compound & space group & system & theory & remark & result \\
\hline
ScPd2 & Immm & - & ML-r2SCAN & - & intrinsic resistivity at 300 K 10.9 μΩ-cm \\
amorphous Sb86Sn9Ga5 oxide & - & - & ML-r2SCAN & a learned potential made the glass & DC dielectric constant 14.8 \\
crystalline Zr3Mg deposited on amorphous HfO2, interfacial oxygen 7 nm⁻² & - & - & ML-r2SCAN & a learned potential made the glass; this method failed a lab check & WF_eff 3.48 eV \\
Ca4Hg2TeSe6 & Fdd2 & - & ML-G0W0 with spin-orbit coupling & - & estimated band-gap energy 1.53 eV \\
MgTe/CdSe1−xTex (x = 0.625) heterostructure, pseudomorphic on CdTe(001) & - & - & ML-HSE06 + SOC & this method failed a lab check & valence-band offset (MgTe minus CdSe0.375Te0.625) -0.51 eV \\
amorphous Te-As-Sb-In (20 at.% As, 17 at.% Sb and 4 at.% In, balance Te) & - & - & ML-r2SCAN+rVV10 & a learned potential made the glass & mass density (ρ) 5.69 g/cc \\
ScMnPt2 & Pmmm & (012) surface plane & ML-r2SCAN & - & surface energy per unit area 1.55 J/m^2 \\
cadmium orthovanadate (Cd3V2O8) & Cmce & V–Cd antisite pair, charge: 0 & ML-r2SCAN & - & formation energy of a close antisite pair 3.71 eV \\
Ag3In2Bi & Cmcm & - & ML-r2SCAN & - & estimated band-gap energy 0.00 eV \\
Be(0001) on Ta2O5(111) (B-type pentoxide structure) & - & - & ML-r2SCAN+rVV10 & this method failed a lab check & ideal work of separation 0.97 J/m^2 \\
amorphous Te-Si-Sb (16 at.% Si and 11 at.% Sb, balance Te) & - & - & an ML model of a learned potential & - & mass density (ρ) 5.11 g/cc \\
Cu (111) bonded to CaZrO3 (001) (orthorhombic perovskite structure) & - & - & ML-r2SCAN+rVV10 & this method failed a lab check & ideal work of separation 1.10 J/m^2 \\
amorphous Ta83Sc9Y8 oxide & - & - & an ML model of a learned potential & - & mass density (ρ) 6.09 g/cc \\
Cu2Te2As6I9O3 & P-3m1 & - & ML-r2SCAN & - & intrinsic resistivity at 300 K 128 μΩ-cm \\
SeBrCl2F3 & Cmce & - & ML-r2SCAN+rVV10 & - & formation energy -1.01 eV/atom \\
Mg2HgSe3 & Cc & Al on Mg's site & ML-r2SCAN+rVV10 with HSE06 band edges & further charges may be stable & transition level ε(0/+) measured from the VBM 2.17 eV \\